Estimates for ideal, clean interfaces

We ran surrogate r²SCAN+rVV10 on a rock-salt potassium hydride (100)/tetragonal lanthanum oxychloride (001) stack and found that its W_sep is 0.26 J m-2.
We ran surrogate r²SCAN+rVV10 on α-MoB-type tungsten monoboride (110) with a rhodium(001) overlayer (remark: this method has passed no lab check, and failed one on pairs that react) and found that its W_sep is 4.89 J m-2.